Predictions of a model fitted to DFT for real and hypothetical materials (not simulated directly):

ML-r2SCAN+rVV10 shifted to the HSE06 gap run on Cs2MgTiS4 (P4_2/mmc, no. 131) finished: refractive index at 589 nm = 2.13
ML-r2SCAN shifted to the HSE06 gap run on AgPtF5 (C2/c, no. 15) finished: refractive index at 589 nm = 2.39
ML-r2SCAN+rVV10 shifted to the HSE06 gap run on As2TeS2 (C2, no. 5) finished: refractive index at 589 nm = 3.96
ML-r2SCAN+rVV10 shifted to the HSE06 gap run on C8H6N2O4 (C222_1, no. 20) finished: refractive index at 589 nm = 1.90
ML-r2SCAN shifted to the HSE06 gap run on Ga4Cr2O9 (P-3c1, no. 165) finished: refractive index at 589 nm = 2.04
ML-r2SCAN shifted to the HSE06 gap run on Ca6RuN5 (Cmcm, no. 63) finished: refractive index at 589 nm = 2.53
ML-r2SCAN+rVV10 shifted to the HSE06 gap run on Cu(H2SbS2)2 (P2_1/c, no. 14) finished: refractive index at 589 nm = 2.79
ML-r2SCAN+rVV10 shifted to the HSE06 gap run on Y6PtBr10 (P-1) finished: refractive index at 589 nm = 2.30
ML-r2SCAN+rVV10 shifted to the HSE06 gap run on Cs2Ag2PuSe4 (C2/m, no. 12) finished: refractive index at 589 nm = 2.39
ML-r2SCAN+rVV10 shifted to the HSE06 gap run on KC2N2I (C2/m, no. 12) finished: refractive index at 589 nm = 1.74
ML-r2SCAN+U shifted to the HSE06 gap run on BeFeO4 (P2/c) finished: refractive index at 589 nm = 3.33
ML-r2SCAN shifted to the HSE06 gap run on Ra2GdInB2O8 (P2_1, no. 4) finished: refractive index at 589 nm = 1.87
ML-r2SCAN+rVV10 shifted to the HSE06 gap run on BeGa2Cl8 (P2_1/c, no. 14) finished: refractive index at 589 nm = 1.73
ML-r2SCAN shifted to the HSE06 gap run on Sc7In24GaS48 (R3, no. 146) finished: refractive index at 589 nm = 2.91
ML-r2SCAN+U shifted to the HSE06 gap run on ZrCr3P6W2O24 (P1) finished: refractive index at 589 nm = 1.86
an ML model of an independent-particle absorption spectrum (r2SCAN, shifted to HSE06's gap) run on Cu12BiBP6O16 (Imm2) finished: refractive index at 589 nm = 2.67
ML-r2SCAN shifted to the HSE06 gap run on LiMg2GaTe4 (I-42m, no. 121) finished: refractive index at 589 nm = 2.61
ML-r2SCAN+rVV10 shifted to the HSE06 gap run on CuMgH4 (P21/c) finished: refractive index at 589 nm = 2.37
ML-r2SCAN+U shifted to the HSE06 gap run on PbNi2SiO6 (R3) finished: refractive index at 589 nm = 2.41
ML-r2SCAN+rVV10 shifted to the HSE06 gap run on C8H7BrO3 (C2/c, no. 15) finished: refractive index at 589 nm = 1.86
ML-r2SCAN shifted to the HSE06 gap run on In2HfF6 (Fm-3m, no. 225) finished: refractive index at 589 nm = 1.82
ML-r2SCAN+U+rVV10 shifted to the HSE06 gap run on ScMn2O2Cl7 (P-1, no. 2) finished: refractive index at 589 nm = 2.26
ML-r2SCAN+U shifted to the HSE06 gap run on SnTaNbO6 (P42nm) finished: refractive index at 589 nm = 2.63
ML-r2SCAN+rVV10 shifted to the HSE06 gap run on Rb2TeSe4 (C2/m, no. 12) finished: refractive index at 589 nm = 3.52